A fitted model's guesses

Fe₂In(100) slab (space group P4/nmm) / ML-r2SCAN / tensile surface stress averaged over directions 1.40 N/m
SrCd₃V₂O₈(OH)₂(0001) slab (space group R3̄m) / ML-r2SCAN+U / tensile surface stress averaged over directions 0.03 N/m
PaCr2S6 (space group Immm), (121) surface / ML-r2SCAN / tensile surface stress averaged over directions 0.84 N/m
RuAl₃(001) slab (space group P4₂/mnm) / ML-r2SCAN / tensile surface stress averaged over directions 0.59 N/m